Machine-learning estimates, not calculations

## Ir(110)/LaMg(100) stack
ML-predicted r2SCAN+rVV10 results
interface separation energy: 4.73 J/m2

## CaBr2(010)/perovskite CaSnO3(100) stack
ML-predicted r2SCAN+rVV10 results
interface separation energy: 0.92 J/m2

## P63/mmc CuS(0001) on Pm-3m YB6(111)
ML-predicted r2SCAN+rVV10 results
interface separation energy: 1.34 J/m2

## HfC(100)/Ti6O(10-10) stack
ML-predicted r2SCAN+rVV10 results
interface separation energy: 2.99 J/m2

## Fd-3m ZrW2(110) on Pm-3m Ba3SnO(100)
ML-predicted r2SCAN+rVV10 results
interface separation energy: 2.22 J/m2

## Imm2 Cu2GeTe3(010) on P63/mmc TaS2(0001)
ML-predicted r2SCAN+rVV10 results
interface separation energy: 0.37 J/m2

## Fm-3m LaTe(100) on P4/mmm NbRu(111)
ML-predicted r2SCAN+rVV10 results
interface separation energy: 2.26 J/m2

## SrBi2O4(100)/BP(100) stack
ML-predicted r2SCAN+rVV10 results
interface separation energy: 0.86 J/m2

## I-4 ZnIn2Te4(100) on Cmcm InI(001)
ML-predicted r2SCAN+rVV10 results
interface separation energy: 0.23 J/m2

## TiTc(110)/Ca2Al2O5(010) stack
ML-predicted r2SCAN+rVV10 results
remark: this method failed a lab check: work of separation
interface separation energy: 2.01 J/m2

## C2/m TaSb2(20-1) on Cmc21 Al4CO4(010)
ML-predicted r2SCAN+rVV10 results
remark: this method failed a lab check: work of separation
interface separation energy: 0.69 J/m2

## Cu2ZnGeTe4(100)/ZnIn2Se4(100) stack
ML-predicted r2SCAN+rVV10 results
interface separation energy: 1.02 J/m2

## Pm-3m NbIr3(110) on C2/m Hf2Te(001)
ML-predicted r2SCAN+rVV10 results
interface separation energy: 3.3 J/m2

## HoHg(111)/In4Te3(010) stack
ML-predicted r2SCAN+rVV10 results
remark: this method failed a lab check: work of separation
interface separation energy: 1.74 J/m2

## Sr(001) on top of BiOCl(001) (matlockite structure)
ML-predicted r2SCAN+rVV10 results
remark: this method failed a lab check: a work of adhesion's change between two substrates
work of interfacial separation per unit area: 0.82 J/m2

## YB4(110)/Ta2AlC(0001) stack
ML-predicted r2SCAN+rVV10 results
interface separation energy: 4.54 J/m2

## GaF3(10-14)/K2SnCl6(110) stack
ML-predicted r2SCAN+rVV10 results
interface separation energy: 0.6 J/m2

## Ni3C(01-12)/TaB(001) stack
ML-predicted r2SCAN+rVV10 results
interface separation energy: 5.73 J/m2

## Pt(100)/Nb2O5(100) stack
ML-predicted r2SCAN+rVV10 results
remark: this method failed a lab check: work of separation
interface separation energy: 1.3 J/m2

## MoP(10-10)/IrF3(10-11) stack
ML-predicted r2SCAN+rVV10 results
remark: this method failed a lab check: work of separation
interface separation energy: 1.96 J/m2

## Fm-3m Ag(110) on Cmce Ga(111)
ML-predicted r2SCAN+rVV10 results
interface separation energy: 1.84 J/m2

## MoB2(10-11)/Pd(100) stack
ML-predicted r2SCAN+rVV10 results
interface separation energy: 4.52 J/m2

## P63/mcm Nb5N6(10-10) on I41/a CaWO4(001)
ML-predicted r2SCAN+rVV10 results
remark: this method failed a lab check: work of separation
interface separation energy: 2.02 J/m2

## Ta3Al2C(100)/MgCu2(110) stack
ML-predicted r2SCAN+rVV10 results
interface separation energy: 3.63 J/m2